Estimated by a model fitted to DFT

ML-predicted r2SCAN run on rutile SnO2, -4 state of Fe(Sn) diffusing via V(Sn) finished: migration barrier = 2.5 eV
surrogate HSE06 run on rutile GeO2 (P42/mnm), Sc atom occupying a Ge site beside C replacing an O atom finished: complex binding energy with E_F at the valence band's top = 2.69 eV
surrogate r2SCAN run on ZnO, diffusing N interstitials in charge state 0, wurtzite finished: activation energy for migration = 1.7 eV
ML-r2SCAN run on Si (Fd-3m), Mn migration by the vacancy mechanism, diamond-cubic, on Si's site, paired with a vacancy of Si, charge +1 finished: activation energy for migration = 1.3 eV
surrogate HSE06 run on zinc-blende GaAs, Ti at a site normally held by Ga paired with Zn on the Ga sublattice at nearest-neighbour distance finished: binding energy (positive if they attract) (between neutral defects) = 1.01 eV
ML-predicted HSE06 run on 4H-SiC, complex of the Co interstitial and an empty C lattice site at nearest-neighbour separation finished: binding energy at E_F = mid-gap = 2.02 eV
ML-predicted HSE06 run on 2H-WSe2 (P63/mmc), complex of Ga on the Se site and a missing W atom finished: energy gain upon Ga_Se(+1) + v_W(0) → Ga_Se–v_W(+1) = 1.96 eV
ML-predicted HSE06 run on monoclinic ZrO2, Y substituting for Zr in the first coordination shell of C on the Zr sublattice finished: pair binding energy (C_Zr(+3) + Y_Zr(0) → C_Zr–Y_Zr(+3)) = 0.97 eV
ML-estimated HSE06 run on germanium, Te-on-Ge substitution as a nearest neighbour of an extra Ge atom between lattice sites finished: binding energy in the neutral charge state = 0.57 eV
ML-r2SCAN run on zinc-blende InP, interstitial Au atom in charge state +1 finished: migration barrier = 0.63 eV
surrogate HSE06 run on cubic diamond (C), Ag on the C site next to a Li_i interstitial finished: fixed-charge binding energy for Ag_C(0) + Li_i(+1) → Ag_C–Li_i(+1) = 2.42 eV
estimated HSE06 run on monoclinic HfO2, nearest-neighbor pair of a F_O substitution and an As_O substitution (remark: shallow levels aren't counted) finished: +3/+2 thermodynamic level (from VBM) = 1.88 eV
estimated HSE06 run on Hf0.5Zr0.5O2 in hafnia's polar orthorhombic form, with Hf and Zr in alternate (001) planes, P occupying one Zr site and Ge occupying one Hf site side by side finished: binding energy for E_F pinned at mid-gap = 0.6 eV
surrogate HSE06 run on β-Si3N4, Ta on Si's site next to interstitial H (remark: shallow levels aren't counted) finished: -1/-2 thermodynamic level (from VBM) = 5.15 eV
ML-predicted HSE06 run on orthorhombic Si2N2O, nearest-neighbour pair of S occupying one N site and the V_Si defect finished: energy gain upon S_N(+1) + v_Si(-4) → S_N–v_Si(-3) = 4.69 eV
surrogate HSE06 run on 3C-GaP, complex of a Te_P substitution and a zirconium atom occupying a gallium site finished: equilibrium binding energy at mid-gap = -0.34 eV
surrogate HSE06 run on bixbyite Y2O3, V_Y vacancy beside Ga replacing an O atom finished: reaction energy gain for Ga_O(+5) + v_Y(-3) → Ga_O–v_Y(+2) = 6.07 eV
surrogate HSE06 run on hexagonal La2O3, Be_La-Zn_La complex finished: binding energy (positive if they attract) (Be_La(+1) + Zn_La(-1) → Be_La–Zn_La(0)) = 0.82 eV
estimated HSE06 run on alpha-quartz SiO2, Be_Si substitution paired with P at a Si site finished: association energy for Be_Si(-2) + P_Si(+1) → Be_Si–P_Si(-1) = 2.49 eV
ML-DFT-HSE06 run on wurtzite gallium nitride (P6_3mc), pair made of an interstitial vanadium atom and Fe replacing Ga finished: binding energy (positive if they attract) (Fermi level at the conduction band's bottom) = 1.4 eV
estimated HSE06 run on bulk 2H-WS2, Ni substituting for W next to an extra Mn atom between lattice sites finished: E_B (neutral) = 2.57 eV
ML-HSE run on monoclinic Ga2O3, defect pair of interstitial vanadium and a hafnium-on-gallium substitution (remark: shallow levels aren't counted) finished: (2+/1+) thermodynamic transition level above the valence band edge = 3.48 eV
surrogate HSE06 run on zinc-blende ZnS, O on S's site next to a vacancy of S finished: energy released by the reaction O_S(0) + v_S(+2) → O_S–v_S(+2) = 0.21 eV
ML-predicted r2SCAN run on ZnSe (F-43m), Ta_Zn-V_Zn pair [+1], zinc-blende finished: migration barrier = 1.75 eV
estimated HSE06 run on wurtzite AlN (P63mc), complex of In replacing an Al atom and a Zn atom occupying an Al site (remark: shallow levels aren't counted) finished: +1/0 charge-state transition energy above the VBM = 0.11 eV
ML-HSE06 run on Cu2O (Pn-3m), Cl atom occupying an O site beside substitutional B on the Cu sublattice finished: binding energy when E_F lies at the conduction band's bottom = -0.32 eV
ML-HSE06 run on rhombohedral LaAlO3, B replacing an Al atom paired with substitutional Ge on the La sublattice (remark: shallow levels aren't counted) finished: thermodynamic charge transition level (+2/+1) from the valence band = 0.54 eV
ML-predicted HSE06 run on α-Al2O3, vanadium interstitial complexed with a Na interstitial (remark: shallow levels aren't counted) finished: (4+/3+) CTL above the VBM = 1.95 eV
estimated HSE06 run on zinc-blende SiGe (F-43m), Co on Ge's site next to Sb on Si's site, an ordered alloy finished: binding energy (positive if they attract) (Fermi level at the valence band's top) = 0.26 eV
surrogate HSE06 run on cubic BAs (F-43m), nearest-neighbor pair of a B vacancy and Mg at a B site finished: stabilization energy of the pair in Mg_B(-1) + v_B(0) → Mg_B–v_B(-1) = 0.81 eV
ML-predicted r2SCAN run on CaF2 (Fm-3m), interstitially diffusing Ge in charge state -2, fluorite-type finished: migration barrier = 0.98 eV
ML-HSE06 run on bixbyite In2O3, Be replacing an In atom next to C at an O site finished: binding energy of the +5 complex = 4.24 eV